Na migration by the interstitial mechanism in Na2GaBO4 (P21/c) (charge: 1, path: the easiest) was studied in ML-r2SCAN on a learned potential's paths, where its migration barrier equals 0.24 eV.

NbN(100) [Fm-3m]/Cu2O(110) [Pn-3m] was studied in ML-r2SCAN+rVV10 with HSE06 band edges (remark: this method failed a lab check), where its electron barrier equals 0.62 eV.